Values estimated by a neural network (not simulated directly):

ML-HSE06 predicts that FrPtPaSe3 (space group #63) has a predicted band gap of 1.34 eV.
ML-r2SCAN predicts that CuZnPdO4 (space group #74) has a predicted band gap of 0.33 eV.
ML-r2SCAN+rVV10 with HSE06 band edges gives the Cd(0001)/1L HfS2 junction (remark: this method failed a lab check) an electron Schottky barrier of 0.23 eV.
an ML model of a learned potential gives amorphous S25As12Se63 a ρ_mass of 3.62 g cm⁻³.
ML-r2SCAN predicts that Ta3Zn2(201) (space group #127) has an electron work function of 4.49 eV.
ML-r2SCAN+rVV10 gives a-Hf12.4Al10.2La8.8Zr5.1O63.5 (remark: a learned potential made the glass) a Young's modulus (Y) of 121 GPa.
an ML model of a dielectric-dependent hybrid + SOC predicts that a Ba0.5Sr0.5TiO3/BiAlO3 heterostructure, pseudomorphic on SrTiO3(001) (remark: this method failed a lab check) has a VBO (Ba0.5Sr0.5TiO3 − BiAlO3) of -0.36 eV.
ML-HSE06 + SOC gives GaAs0.0625Sb0.9375/Si0.9375Sn0.0625 on GaAs(001) (remark: this method failed a lab check) a CBO (Si0.9375Sn0.0625 − GaAs0.0625Sb0.9375) of -0.52 eV.